Estimates for ideal, clean interfaces

According to ML-predicted r²SCAN+rVV10, tetragonal CuInS₂(101) with a tetragonal Hf₂Ge(211) overlayer (remark: this method failed a lab check: work of separation) has an ideal work of separation (W_sep) of 2.08 J m-2. According to ML-predicted r²SCAN+rVV10, P-6m2 TaN(11-20) on Cmcm Pd3S(110) has an ideal work of separation (W_sep) of 3.31 J m-2. At the ML-predicted r²SCAN+rVV10 level, cubic LuRh₂(100) with a NaCl-type LaBi(100) overlayer shows an ideal work of separation (W_sep) of 1.99 J m-2. According to ML-predicted r²SCAN+rVV10, tetragonal TaAs(001) with an orthorhombic TiSi(110) overlayer has an ideal work of separation (W_sep) of 3.85 J m-2. According to ML-predicted r²SCAN+rVV10, tetragonal TiAl(001) with an orthorhombic HfTe₅(010) overlayer has an ideal work of separation (W_sep) of 2.37 J m-2. At the ML-predicted r²SCAN+rVV10 level, tetragonal Hf₂Ge(101) with a hexagonal Hf₂S(0001) overlayer shows an ideal work of separation (W_sep) of 3.3 J m-2. At the ML-predicted r²SCAN+rVV10 level, trigonal MgO₂H₂(0001) with a cubic TaIr₃(111) overlayer (remark: this method failed a lab check: work of separation) shows an ideal work of separation (W_sep) of 0.53 J m-2. At the ML-predicted r²SCAN+rVV10 level, Im-3m Ta(110) on Pnma LaInO3(001) (remark: this method failed a lab check: work of separation) shows an ideal work of separation (W_sep) of 3.72 J m-2. At the ML-predicted r²SCAN+rVV10 level, P-62m TaN(10-11) on P6/mmm BaAg5(10-10) shows an ideal work of separation (W_sep) of 1.67 J m-2. At the ML-predicted r²SCAN+rVV10 level, rhombohedral NdAlO₃(011̄2) with a monoclinic Y₂Si₂O₇(110) overlayer shows an ideal work of separation (W_sep) of 2.03 J m-2. According to ML-predicted r²SCAN+rVV10, trigonal Sm₂O₂S(0001) with a trigonal SrSb₂O₆(112̄0) overlayer has an ideal work of separation (W_sep) of 1.63 J m-2. At the ML-predicted r²SCAN+rVV10 level, a film of Mg(0001) on Ru-terminated caesium chloride-type RuSi(111) (remark: this method has passed no lab check, and failed one on pairs that react) shows a separation work of 2.72 J m-2.